Estimated by a model fitted to DFT

{"compound": "tetragonal BaSrTi2O6 (110) [perovskite (100)] covered by orthorhombic SrRuO3 (010)", "method": "ML-estimated r²SCAN+rVV10", "remark": "this method failed a lab check: work of separation", "work of separation [J/m²]": 2.97}
{"compound": "orthorhombic SiSe2 (110) covered by orthorhombic LaYO3 (100)", "method": "ML-estimated r²SCAN+rVV10", "work of separation [J/m²]": 0.32}
{"compound": "tetragonal AgAlS2 (103) covered by cubic Rh (100)", "method": "ML-estimated r²SCAN+rVV10", "remark": "this method failed a lab check: work of separation", "work of separation [J/m²]": 2.55}
{"compound": "orthorhombic SrSn (111) covered by cubic ScNi2 (110)", "method": "ML-estimated r²SCAN+rVV10", "work of separation [J/m²]": 2.21}
{"compound": "cubic CaF2 (110) covered by monoclinic Sr2Ru3O10 (10-1)", "method": "ML-estimated r²SCAN+rVV10", "remark": "this method failed a lab check: work of separation", "work of separation [J/m²]": 1}
{"compound": "tetragonal ScPO4 (100) covered by hexagonal V2AlC (10-10)", "method": "ML-estimated r²SCAN+rVV10", "remark": "this method failed a lab check: work of separation", "work of separation [J/m²]": 0.58}
{"compound": "I4/mcm Mo5Ge3(101) on Pm-3m CuAu3(111)", "method": "ML-estimated r²SCAN+rVV10", "work of separation [J/m²]": 2.75}
{"compound": "RuAl (110)/HfSi2 (101) interface", "method": "ML-estimated r²SCAN+rVV10", "remark": "this method has passed no lab check, and failed one on pairs that react", "work of separation [J/m²]": 3.61}
{"compound": "tetragonal Ti4O5 (100) covered by tetragonal Ti5Si4 (100)", "method": "ML-estimated r²SCAN+rVV10", "work of separation [J/m²]": 3.28}
{"compound": "rhombohedral Bi3Se4 (0001) covered by cubic CoSi (110)", "method": "ML-estimated r²SCAN+rVV10", "work of separation [J/m²]": 1.06}
{"compound": "C2/m Ni3Sn4(100) on R-3m KNdS2(0001)", "method": "ML-estimated r²SCAN+rVV10", "remark": "this method failed a lab check: work of separation", "work of separation [J/m²]": 0.51}
{"compound": "cubic LiBr (100) covered by orthorhombic Ca2Sn (001)", "method": "ML-estimated r²SCAN+rVV10", "work of separation [J/m²]": 0.5}
{"compound": "cubic GaAs (110) covered by cubic Ni3Si (110)", "method": "ML-estimated r²SCAN+rVV10", "remark": "this method failed a lab check: work of separation", "work of separation [J/m²]": 2.71}
{"compound": "Pm-3m Ti3AlC(100) on P63/mmc WSe2(0001)", "method": "ML-estimated r²SCAN+rVV10", "remark": "this method failed a lab check: work of separation", "work of separation [J/m²]": 0.91}
{"compound": "orthorhombic ScSi (111) covered by hexagonal Ni3N (10-11)", "method": "ML-estimated r²SCAN+rVV10", "work of separation [J/m²]": 3.59}
{"compound": "P63/mmc PtSb(10-10) on C2/m Nb2Se(100)", "method": "ML-estimated r²SCAN+rVV10", "work of separation [J/m²]": 1.35}
{"compound": "P-4m2 Si3Ge(112) [diamond structure (110)] on R-3c LaAlO3(11-20)", "method": "ML-estimated r²SCAN+rVV10", "work of separation [J/m²]": 1.85}
{"compound": "TiN(001) on SnO2(110) (rutile structure)", "method": "ML-estimated r²SCAN+rVV10", "remark": "this method failed a lab check: a work of adhesion's change between two substrates", "work of separation [J/m²]": 2.06}
{"compound": "orthorhombic BiF3 (010) covered by cubic LaSb (100)", "method": "ML-estimated r²SCAN+rVV10", "remark": "this method failed a lab check: work of separation", "work of separation [J/m²]": 0.82}
{"compound": "cubic GeTe (111) covered by hexagonal MoSe2 (0001)", "method": "ML-estimated r²SCAN+rVV10", "work of separation [J/m²]": 0.32}
{"compound": "Na (110)/Li2O (110) interface", "method": "ML-estimated r²SCAN+rVV10", "remark": "this method failed a lab check: a work of adhesion's change between two substrates", "work of separation [J/m²]": 0.4}
{"compound": "orthorhombic Ba3P4 (110) covered by monoclinic Ga2O3 (100)", "method": "ML-estimated r²SCAN+rVV10", "work of separation [J/m²]": 0.82}
{"compound": "Ti (0001)/ε-TaN-type TaN (10−11) interface", "method": "ML-estimated r²SCAN+rVV10", "remark": "this method has passed no lab check, and failed one on pairs that react", "work of separation [J/m²]": 4.74}
{"compound": "rhombohedral InBO3 (10-14) covered by hexagonal Tb (10-10)", "method": "ML-estimated r²SCAN+rVV10", "remark": "this method failed a lab check: work of separation", "work of separation [J/m²]": 3.14}